Wherever a method is named below, the value is a machine-learned estimate of what it would give, not a calculation or measurement. Some random noise has been added.

Modelling Au at an interstitial site at an interface site in the Zr3Cu4Si2 (relaxed from COD 1539121)/Si(110) stack (remark: an idealized interface) with surrogate r2SCAN, one finds that the interfacial segregation energy (energy at the preferred interface site, taking the semiconductor interior as zero) is -2.3 eV.
In surrogate r2SCAN, the interface segregation energy associated with the W_i defect at the boundary between Si(001) and a film of ZrAg (relaxed from COD 1509569) (remark: an idealized interface) is about -3.3 eV.
We consider the first-neighbour pair formed by Ni occupying one Si site and the Ni_i defect in SiGe, ordered as zinc blende (the real alloy is random), for which the surrogate HSE06 neutral complex binding energy is 1.45 eV.
The table lists the surrogate HSE06 pair dissociation energy (energy needed to split the neutral pair into isolated neutral defects) for orthorhombic Si2N2O with Pd on the Si sublattice sitting right next to B at a site normally held by Si as about 2.06 eV.
For V-ended V3Si(001) (A15 structure) coated with Mo(110), with 5.7 atoms of Cl per square nanometre at the boundary (remark: not checked against measurements), we find the surrogate r2SCAN interfacial work of separation to be 0.60 J/m².
The interstitial-to-cluster binding energy for a complex of one vacancy and two Sn on adjoining lattice sites in Ge (Fd-3m) with a single C interstitial attached (remark: all defects neutral), according to surrogate HSE06, is 4.3 eV.
For TaN-ended ε-Fe2N-type Ta2N(-12-11) covered first with 2/3 ML of Cl and then with In(101) (remark: this method has passed no lab check, and failed one on pairs that react), we find the surrogate r2SCAN+rVV10 work of separation to be 0.36 J/m2.
For the relaxed adhesion energy (work per area to split the interface, minimized over which surface keeps the impurity) of Au(111) on C49-type TiSi2(001) with H impurities at 1.2e15 cm⁻² between them (remark: not checked against measurements), surrogate r2SCAN yields 0.99 J/m2.
